{"formula": "technetium (10-10)/BiCuS₂ (001) Schottky contact", "xc": "ML-r2SCAN+rVV10 with HSE06 band edges", "remark": "this method failed a lab check", "electron barrier [eV]": 0.16}
{"formula": "Cmcm ZrSi(001) on Fm-3m BaTe(100)", "xc": "ML-r2SCAN+rVV10 with HSE06 band edges", "remark": "this method failed a lab check", "electron barrier [eV]": 0.50}
{"formula": "Cmcm Nb2B3(010) on P-3m1 SrMg2N2(0001)", "xc": "ML-r2SCAN+rVV10 with HSE06 band edges", "remark": "this method failed a lab check", "electron barrier [eV]": 0.85}
{"formula": "CaAg (010)/zinc orthostannate (010) [spinel (110)] Schottky contact", "xc": "ML-r2SCAN+rVV10 with HSE06 band edges", "remark": "this method failed a lab check", "electron barrier [eV]": -0.02}
{"formula": "Pt₃Ge (101)/GST124 (0001) Schottky contact", "xc": "ML-r2SCAN+rVV10 with HSE06 band edges", "remark": "this method failed a lab check", "electron barrier [eV]": 0.08}
{"formula": "Ti₂AlC (0001)/strontium titanate (110) Schottky contact", "xc": "ML-r2SCAN+rVV10 with HSE06 band edges", "remark": "this method failed a lab check", "electron barrier [eV]": 0.04}
{"formula": "neodymium monosulfide (100)/Bi₂GeTe₄ (0001) Schottky contact", "xc": "ML-r2SCAN+rVV10 with HSE06 band edges", "remark": "this method failed a lab check; 4f levels left out", "electron barrier [eV]": -0.68}
{"formula": "titanium aluminide (101)/BaAgSb (0001) Schottky contact", "xc": "ML-r2SCAN+rVV10 with HSE06 band edges", "remark": "this method failed a lab check", "electron barrier [eV]": 0.84}